{"compound": "K2BaNa3Cd3H13", "space_group": "Pmn21", "method": "ML-r²SCAN with spin–orbit coupling", "spin-splitting coefficient αVB [eV Å]": 0.0898}
{"compound": "lead feldspar (PbAl2Si2O8)", "space_group": "C2/c, monoclinic", "method": "ML-r2SCAN meta-GGA", "estimated min. direct gap [eV]": 4.96}
{"compound": "triclinic ZrTa4Al3Co4Ni2", "space_group": "P1, triclinic", "method": "ML-r2SCAN meta-GGA", "ε2^inter(1.5 eV)": 26.6}
{"compound": "Na2CuFeO4", "space_group": "Pm", "method": "ML-r²SCAN+U", "vibrational free energy at 1000 K [meV/atom]": -226}
{"compound": "Ga24CoCu2Pd6", "space_group": "C2/m", "method": "ML-r2SCAN meta-GGA", "ε2^inter(1 eV)": 53.8}
{"compound": "orthorhombic GaCrO3", "space_group": "Pnma, orthorhombic", "method": "ML-r²SCAN+U", "d ln M/d ln V": 0.19}
{"compound": "SrOsO3", "space_group": "Imma", "method": "ML-r2SCAN meta-GGA", "largest on-site spin moment (sphere-integrated) [Bohr magnetons]": 0.89}
{"compound": "SrSb2Se4", "space_group": "C2", "method": "ML-r²SCAN+rVV10 shifted to the HSE06 gap", "estimated offset of the absorption onset above the band gap [eV]": 0.274}
{"compound": "tetragonal Cu6Ag5Pd2RhAu4", "space_group": "P4/mmm, tetragonal", "method": "ML-r2SCAN meta-GGA", "ε2^inter(1 eV)": 29.2}
{"compound": "monoclinic ordered SbTe0.5Se0.5", "space_group": "Cm, monoclinic", "method": "ML-r²SCAN+rVV10", "Young's modulus [GPa]": 39.4}
{"compound": "orthorhombic lanthanum dichloride (LaCl2)", "space_group": "Pbca, orthorhombic", "method": "ML-r2SCAN meta-GGA", "vibrational zero-point energy [meV/atom]": 26.1}
{"compound": "monoclinic In2GeF6", "space_group": "C2/c, monoclinic", "method": "ML-HSE06 hybrid DFT", "electronic polarizability [Å³ per formula unit]": 15.5}
{"compound": "orthorhombic Rb2PuF6", "space_group": "Immm, orthorhombic", "method": "ML-r2SCAN meta-GGA", "ΔE to next VB (same spin) [eV]": 0.066}
{"compound": "Ti3Al6Ga2SbAu6", "space_group": "P-3", "method": "ML-r2SCAN meta-GGA", "ε2^inter(1 eV)": 34.6}
{"compound": "BiSn2F8", "space_group": "C2/m", "method": "ML-r²SCAN+rVV10", "AU": 5.6}
{"compound": "tetragonal BaSeO2", "space_group": "P-421m, tetragonal", "method": "ML-r²SCAN+rVV10", "density ρ [g/cm3]": 5.39}
{"compound": "monoclinic Cu2CdP2O6", "space_group": "C2/c, monoclinic", "method": "ML-r²SCAN+rVV10 shifted to the HSE06 gap", "Abbe number": 25.9}
{"compound": "monoclinic BaLa3Rh4O11(OH)", "space_group": "Pm, monoclinic", "method": "ML-HSE06 hybrid DFT", "V/N [Å³/atom]": 12.1}
{"compound": "double perovskite Ba2MgTeO6", "system": "at 300 K", "method": "ML-r2SCAN meta-GGA", "four-phonon share of heat-carrying phonon scattering in per cent": 6.3}
{"compound": "monoclinic SbAl3", "space_group": "C2/m, monoclinic", "method": "ML-r2SCAN meta-GGA", "C66 [GPa]": 25.9}
{"compound": "triclinic Sr5Zr2N6", "space_group": "P-1, triclinic", "method": "ML-r2SCAN meta-GGA", "first-order pressure coefficient of the electronic gap [meV/GPa]": 37}
{"compound": "TiMnNi5Ir15", "space_group": "Pm", "method": "ML-r2SCAN meta-GGA", "inverse volume compressibility [GPa]": 306}
{"compound": "Ge1−xSnx (x = 0.125)/Si1−xGex (x = 0.65625) heterojunction, pseudomorphic on GaAs(001)", "method": "ML-HSE06 with spin–orbit coupling", "estimated band gap Eg of Si0.34375Ge0.65625 [eV]": 0.89}
{"compound": "MgV", "space_group": "P21/m", "method": "ML-r2SCAN meta-GGA", "d ln M/d ln V": 1.72}